Estimated by a model fitted to DFT

| Formula | Space group | System | Functional | Remark | Result |
|---|---|---|---|---|---|
| alpha-quartz SiO2 | P3221 | S on O's site next to interstitial F | ML-predicted HSE06 hybrid DFT | shallow levels aren't counted | (2+/+) defect level above the top of the valence band 0.43 eV |
| theta-Al2O3 | - | P dopant on an O site paired with a Mn dopant on an Al site (P_O–Mn_Al) | ML-predicted HSE06 hybrid DFT | shallow levels aren't counted | (0/-) defect level above the top of the valence band 3.4 eV |
| polar orthorhombic HfO2 | Pca21 | Zr dopant on a Hf site paired with a W dopant on a Hf site (Zr_Hf–W_Hf) | ML-predicted HSE06 hybrid DFT | shallow levels aren't counted | (4-/6-) defect level above the top of the valence band 5.86 eV |
| c-In2O3 | - | N dopant on an O site paired with an Ag dopant on an In site (N_O–Ag_In) | estimated HSE06 hybrid DFT | shallow levels aren't counted | (3+/2+) defect level above the top of the valence band 1.23 eV |
| wurtzite AlN | P63mc | Zr on Al's site next to interstitial Al | ML-estimated HSE06 hybrid DFT | shallow levels aren't counted | (0/-) defect level below the bottom of the conduction band 0.34 eV |
| Ge | - | F at an interstitial site paired with C at an interstitial site (F_i–C_i) | ML-predicted HSE06 hybrid DFT | shallow levels aren't counted | (0/-) defect level above the top of the valence band 0.47 eV |
| CuAu-type InGaAs2 | - | Cl at an interstitial site paired with a vacant Ga site (Cl_i–Va_Ga), ordered alloy phase | surrogate HSE06 hybrid DFT | - | binding energy Eb for neutral defects (> 0 is attractive) 2.13 eV |
| diamond-cubic C | Fd-3m | migration of the W_C–Va_C pair, net charge 0 | surrogate r2SCAN meta-GGA | - | migration barrier 8.6 eV |
| C-type Y2O3 | - | O interstitial paired with Ni at an interstitial site (O_i–Ni_i) | ML-predicted HSE06 hybrid DFT | shallow levels aren't counted | (3+/2+) defect level above the top of the valence band 0.51 eV |
| 4H-SiC | P63mc | migration of the N_C–Va_C pair, singly positive | ML-r2SCAN meta-GGA | - | migration barrier 4.08 eV |
| anatase (TiO2) | - | H at an interstitial site paired with Cu at an interstitial site (H_i–Cu_i) | ML-HSE06 hybrid DFT | shallow levels aren't counted | (3+/2+) defect level above the top of the valence band 1.91 eV |
| β-Si3N4 | - | Sn dopant on a Si site paired with a Nb dopant on a Si site (Sn_Si–Nb_Si) | estimated HSE06 hybrid DFT | - | binding energy Eb for neutral defects (> 0 is attractive) 0.13 eV |